Output of a DFT surrogate for possibly hypothetical materials (not first-principles results).

amorphous Nb74Pb26 oxide by ML-r2SCAN (remark: a learned potential made the glass) → εs 24.1
amorphous (SiO2)0.482(Al2O3)0.205(ZrO2)0.313 by ML-r2SCAN (remark: a learned potential made the glass) → εs 8.7
amorphous Zr0.45Al0.34Ca0.21O0.648N0.648 by ML-r2SCAN (remark: a learned potential made the glass) → εs 18.6
amorphous Hf52Y35Zr13 oxide by ML-r2SCAN (remark: a learned potential made the glass) → εs 20.0
amorphous Fe45Ge33Ti22 oxide by ML-r2SCAN (remark: a learned potential made the glass) → εs 13.1
amorphous (Ga2O3)0.869(HfO2)0.131 by ML-r2SCAN (remark: a learned potential made the glass) → εs 11.8
amorphous (SnO2)0.857(Bi2O3)0.097(P2O5)0.046 by ML-r2SCAN (remark: a learned potential made the glass) → εs 15.5
amorphous Al64Y19La17 oxynitride with 30% N by ML-r2SCAN (remark: a learned potential made the glass) → εs 14.6
amorphous (SiO2)0.658(B2O3)0.302(K2O)0.04 by ML-r2SCAN (remark: a learned potential made the glass) → εs 4.04
amorphous 79.5SrO-20.5La$_2$O$_3$ (mol%) by ML-r2SCAN (remark: a learned potential made the glass) → εs 17.1
amorphous (SiO2)0.97(ZnO)0.03 by ML-r2SCAN (remark: a learned potential made the glass) → εs 3.89
amorphous (SnO2)0.604(La2O3)0.235(B2O3)0.107(HfO2)0.054 by ML-r2SCAN (remark: a learned potential made the glass) → εs 16.9
amorphous (Bi2O3)0.54(Ta2O5)0.46 by ML-r2SCAN (remark: a learned potential made the glass) → εs 26.0
amorphous (ZrO2)0.56(SrO)0.27(TiO2)0.17 by ML-r2SCAN (remark: a learned potential made the glass) → εs 19.6
amorphous Ge81Zn11Ba8 oxide by ML-r2SCAN (remark: a learned potential made the glass) → εs 7.9
amorphous Co58Sr34Hf8 oxide by ML-r2SCAN (remark: a learned potential made the glass) → εs 13.3
amorphous (SnO2)0.913(Ga2O3)0.087 by ML-r2SCAN (remark: a learned potential made the glass) → εs 14.3
amorphous (Nb2O5)0.561(SiO2)0.374(Al2O3)0.065 by ML-r2SCAN (remark: a learned potential made the glass) → εs 14.4
amorphous (Ga2O3)0.471(ZnO)0.529 by ML-r2SCAN (remark: a learned potential made the glass) → εs 11.7
amorphous (Nb2O5)0.538(HfO2)0.462 by ML-r2SCAN (remark: a learned potential made the glass) → εs 20.8
amorphous Ag55Zn31W14 oxide by ML-r2SCAN (remark: a learned potential made the glass) → εs 16.5
amorphous In7As13Se80 by ML-r2SCAN (remark: a learned potential made the glass) → εs 11.5
amorphous Ga33Sb15Se52 by ML-r2SCAN (remark: a learned potential made the glass) → εs 16.2
amorphous (In2O3)0.481(SnO2)0.267(GeO2)0.252 by ML-r2SCAN (remark: a learned potential made the glass) → εs 14.7